| crystal | symmetry | theory | second-order elastic constant C12 [GPa] |
|---|---|---|---|
| CaB2TeO6 | P1 | ML-r2SCAN | 56 |
| La9Zn9InGe2Ir6 | P-62m | ML-r2SCAN | 66 |